| compound | space group | theory | ρ(300 K) [uOhm cm] |
|---|---|---|---|
| Nb3In2 | I4/mmm, no. 139 | ML-DFT-r2SCAN | 26.2 |